Output of a DFT surrogate for known or invented materials

- CaSnGe2O7 (space group C2): ML-r2SCAN static relative permittivity 11
- Li6Lu3Bi5Pt3O21 (space group R32): ML-r2SCAN static relative permittivity 20
- C6H4O2NI (space group P21): ML-r2SCAN static relative permittivity 4.6
- BaZnAl2S5 (space group Pna21): ML-r2SCAN and r2SCAN+rVV10 static relative permittivity 10